Machine-learning estimates, not calculations

We ran ML-estimated HSE06 on Al occupying one Zr site paired with interstitial Zr at nearest-neighbour distance in monoclinic ZrO2 (P21/c) and found that its pair binding energy (Al_Zr(-1) + Zr_i(+3) → Al_Zr–Zr_i(+2)) is 1.78 eV.
When a silicon atom occupying a nitrogen site paired with an iron atom at an interstitial site in β-Si3N4 is calculated with ML-HSE06, the fixed-charge binding energy for Si_N(+1) + Fe_i(0) → Si_N–Fe_i(+1) is 1.42 eV.